Estimates for ideal, clean interfaces

Within estimated r2SCAN+rVV10, MoP (10-10) [P-6m2] covered by Ir₂P (111) [Fm-3m] is found to have an ideal work of separation of 3.28 J/m^2.

Bi₂Te₂Se (0001) [R-3m] covered by Sr₃SnO (100) [Pm-3m] was studied in estimated r2SCAN+rVV10 (remark: this method failed a lab check: work of separation), where its ideal work of separation equals 1.1 J/m^2.

Within estimated r2SCAN+rVV10, Nb₂Se (100) [C2/m] covered by ErMg (111) [Pm-3m] is found to have an ideal work of separation of 2.12 J/m^2.

ThRh₃ (100) [Pm-3m] covered by Mo₂GaC (0001) [P6₃/mmc] was studied in estimated r2SCAN+rVV10, where its ideal work of separation equals 5.35 J/m^2.

Within estimated r2SCAN+rVV10, Ta₃S₂ (010) [Aem2] covered by Mo (110) [Im-3m] is found to have an ideal work of separation of 2.12 J/m^2.

Within estimated r2SCAN+rVV10, P-4m2 CdZnTe2(112) [zincblende (110)] on Fm-3m NaI(110) is found to have an ideal work of separation of 0.48 J/m^2.

Within estimated r2SCAN+rVV10, InGaSb₂ (001) [P-4m2] [zincblende (100)] covered by GaSb (100) [F-43m] is found to have an ideal work of separation of 1.76 J/m^2.

LaH₂ (111) [Fm-3m] covered by Nb₂GaC (0001) [P6₃/mmc] was studied in estimated r2SCAN+rVV10, where its ideal work of separation equals 2.54 J/m^2.

Within estimated r2SCAN+rVV10, Sr₃P₂O₈ (0001) [R-3m] covered by FePt (101) [P4/mmm] (remark: this method failed a lab check: work of separation) is found to have an ideal work of separation of 0.53 J/m^2.

Within estimated r2SCAN+rVV10, LuPO₄ (110) [I4₁/amd] covered by Hf₃AlN (001) [Cmcm] (remark: this method failed a lab check: work of separation) is found to have an ideal work of separation of 1.13 J/m^2.

C-terminated Ti₃AlC (001) (antiperovskite type) covered by CuPd (110) was studied in estimated r2SCAN+rVV10 (remark: this method has passed no lab check, and failed one on pairs that react), where its ideal work of separation equals 3.42 J/m^2.

HfSiO₄ (110) [I4₁/amd] covered by NdSb (100) [Fm-3m] was studied in estimated r2SCAN+rVV10 (remark: this method failed a lab check: work of separation), where its ideal work of separation equals 0.69 J/m^2.

ThGe (100) [Fm-3m] covered by TiGa₃ (001) [I4/mmm] was studied in estimated r2SCAN+rVV10, where its ideal work of separation equals 2.17 J/m^2.

Na₂S (110) [Fm-3m] covered by ThNiSn (100) [F-43m] was studied in estimated r2SCAN+rVV10, where its ideal work of separation equals 0.82 J/m^2.

BiOI (001) [P4/nmm] covered by PtTe₂ (0001) [P-3m1] was studied in estimated r2SCAN+rVV10 (remark: this method failed a lab check: work of separation), where its ideal work of separation equals 0.25 J/m^2.

CoGe (001) [C2/m] covered by Mo₃B₂ (100) [P4/mbm] was studied in estimated r2SCAN+rVV10, where its ideal work of separation equals 5.18 J/m^2.

Within estimated r2SCAN+rVV10, NiSi₂ (111) [Fm-3m] covered by Ti₃O (0001) [P-31c] is found to have an ideal work of separation of 3.95 J/m^2.

Within estimated r2SCAN+rVV10, NiGe (111) (MnP type) covered by CuZn (110) (remark: this method has passed no lab check, and failed one on pairs that react) is found to have an ideal work of separation of 2.3 J/m^2.

Within estimated r2SCAN+rVV10, ZnSnAs₂ (100) [I-42d] covered by CdGeAs₂ (100) [I-42d] is found to have an ideal work of separation of 0.95 J/m^2.

Within estimated r2SCAN+rVV10, RbF (100) [Fm-3m] covered by MgPd (100) [Pm-3m] (remark: this method failed a lab check: work of separation) is found to have an ideal work of separation of 0.4 J/m^2.

P63/mmc Lu(10-11) on Cmmm Ta5B6(010) was studied in estimated r2SCAN+rVV10, where its ideal work of separation equals 4.36 J/m^2.

Within estimated r2SCAN+rVV10, Al (100) [Fm-3m] covered by Co₂FeAl (110) [Fm-3m] is found to have an ideal work of separation of 3.65 J/m^2.

Within estimated r2SCAN+rVV10, Cu₂GeSe₃ (010) [Cc] covered by Ga₂Se₃ (010) [Cc] is found to have an ideal work of separation of 1.03 J/m^2.

Within estimated r2SCAN+rVV10, AgIn₅Se₈ (001) [P-42m] covered by SrMoO₄ (001) [I4₁/a] is found to have an ideal work of separation of 0.26 J/m^2.